Formula, Symmetry, Case, Theory, Remark, Result
non-crystalline Hf0.59Ti0.23Ca0.18O1.82, -, -, ML-r2SCAN with HSE06's shift, a learned potential made the glass; this method failed a lab check, predicted Eg (Tauc) 4.45 eV
non-crystalline Ta0.48Mg0.4Te0.12O1.84, -, -, ML-r2SCAN+rVV10, a learned potential made the glass, ρ 6.41 g/cm^3
Y4O4S3, Amm2, O vacancy, ML-DFT-HSE06, further charges may be stable, transition level ε(+/0) measured from the VBM 1.89 eV
Al2PtSn6Ti8V2, No. 44, "pair of Sn_Al and Al_Sn antisite defects, charge: 0", ML-DFT-r2SCAN, -, energy required to interchange two atoms on nearby lattice sites 0.32 eV